# Values estimated by a neural network for possibly hypothetical materials

| compound | theory | estimated second layer's gap [eV] |
|---|---|---|
| Al0.625Ga0.375N/In0.375Al0.1875Ga0.4375N on GaN(0001) | ML-HSE06 + SOC | 2.2 |
| interface of In<sub>0.875</sub>Ga<sub>0.125</sub>As<sub>0.4375</sub>P<sub>0.5625</sub> with Cd<sub>0.375</sub>Mg<sub>0.625</sub>S<sub>0.875</sub>Se<sub>0.125</sub> on a (110) InP substrate | ML-HSE06 + SOC | 3.0 |
| interface of Ge with In<sub>x</sub>Al<sub>1−x</sub>As (x = 0.8125) on a (110) In<sub>0.3125</sub>Al<sub>0.25</sub>Ga<sub>0.4375</sub>As substrate | ML-HSE06 + SOC | 0.8 |
| In0.375Al0.625P/Al0.125Ga0.875As0.75Sb0.25 on InAs(001) | ML-HSE06 + SOC | 0.39 |
| GaSb/Al0.375Ga0.625Sb on InAs0.5P0.5(001) | ML-HSE06 + SOC | 1.0 |
| In0.375Ga0.625As0.0625Sb0.9375/In0.3125Al0.375Ga0.3125Sb on In0.375Al0.625As(001) | ML-HSE06 + SOC | 0.7 |
| In0.3125Ga0.6875As0.3125Sb0.6875/InAs0.125P0.875 on Hg0.0625Cd0.9375S(001) | ML-HSE06 + SOC | 1.2 |
| interface of Si with Zn<sub>0.625</sub>Cd<sub>0.375</sub>S<sub>0.375</sub>Se<sub>0.625</sub> on a (001) Si<sub>0.25</sub>Ge<sub>0.75</sub> substrate | ML-HSE06 + SOC | 1.9 |
| interface of CdTe with In<sub>0.25</sub>Al<sub>0.3125</sub>Ga<sub>0.4375</sub>Sb on a (001) In<sub>0.75</sub>Al<sub>0.25</sub>Sb substrate | ML-HSE06 + SOC | 0.46 |
| interface of Al<sub>x</sub>Ga<sub>1−x</sub>As (x = 0.8125) with In<sub>0.25</sub>Ga<sub>0.75</sub>As<sub>0.9375</sub>P<sub>0.0625</sub> on a (110) In<sub>0.432</sub>Ga<sub>0.568</sub>As substrate | ML-HSE06 + SOC | 0.7 |
| In0.25Al0.125Ga0.625As/In0.25Ga0.75As0.5Sb0.5 on GaSb(110) | ML-HSE06 + SOC | 0.27 |
| interface of In<sub>0.0625</sub>Al<sub>0.4375</sub>Ga<sub>0.5</sub>As with In<sub>x</sub>Al<sub>1−x</sub>As (x = 0.625) on a (110) GaSb substrate | ML-HSE06 + SOC | 0.7 |
| interface of In<sub>0.0625</sub>Al<sub>0.875</sub>Ga<sub>0.0625</sub>N with In<sub>0.125</sub>Al<sub>0.5</sub>Ga<sub>0.375</sub>N on a (0001) GaN substrate | ML-HSE06 + SOC | 3.6 |
| Si0.0625Ge0.9375/Si0.875Ge0.125 on Ge(001) | ML-HSE06 + SOC | 0.49 |
| In0.3125Ga0.6875As0.5Sb0.5/InP on InP(110) | ML-HSE06 + SOC | 1.4 |
| interface of In<sub>x</sub>Al<sub>1−x</sub>As (x = 0.0625) with In<sub>0.125</sub>Ga<sub>0.875</sub>As<sub>0.375</sub>P<sub>0.625</sub> on a (001) In<sub>0.1875</sub>Al<sub>0.8125</sub>As<sub>0.0625</sub>P<sub>0.9375</sub> substrate | ML-HSE06 + SOC | 1.9 |